ML estimates (not calculations):

formula	symmetry	method	SOC-corrected cohesive energy [eV atom⁻¹]
tetragonal Ta3MnPd9Pt3	P4/mmm	ML-DFT (r2SCAN)	5.42
orthorhombic RhAgB	Fdd2	ML-DFT (r2SCAN)	4.94
cubic NbCoNiIn	F-43m	ML-DFT (r2SCAN)	4.60
tetragonal Ti4TaMg5	P4/mmm	ML-DFT (r2SCAN)	3.39
Y12Co6Cu	Im-3	ML-DFT (r2SCAN)	4.28
TaNbIr2Pb4	Cmmm	ML-DFT (r2SCAN)	4.42
monoclinic Cu2C2N3H2Br2	C2/c	ML-DFT (r2SCAN)	4.21
CsKSb2Bi2	P3m1	ML-r²SCAN+rVV10	2.25